Estimates, from a fitted model

For each compound: ML-estimated bulk modulus [GPa]; ML-estimated atomic volume Ω [Å³/atom]; ML-estimated Debye temperature θ_D [kelvin]
TlNb$_2$C: 169 15.8 340
SrNiSn4: 60 24 220
Al$_2$Si$_{0.935}$O$_{3.7}$F$_{2.3}$H$_{0.408}$: 136 9.6 760
Ti$_{0.645}$Rh$_{0.215}$Al$_{0.1}$V$_{0.04}$: 144 15.9 410
ZnNa$_2$Se$_2$O$_{12}$H$_8$: 32.6 10.7 350
Lu10Ba6O21 (space group P-1): 118 15.6 350
CoSc2O4 (space group Fd-3m): 183 11.6 600
SnI$_3$: 9.5 43 99
CoPtO$_3$: 192 10.5 380
Ho$_3$Te$_2$F$_9$: 68 16.1 260
Au$_{0.12}$Pd$_{0.88}$Te$_2$: 62 24 210
H5As7: 14.4 18.2 200
IrP (iridium monophosphide) (space group Fm$\bar{3}$m): 238 14.2 330
Ba3Te2WO12: 76 15.4 310
Bi$_3$SCl: 36.7 29 140
CrHgO$_2$ (space group R$\bar{3}$m): 123 13.0 310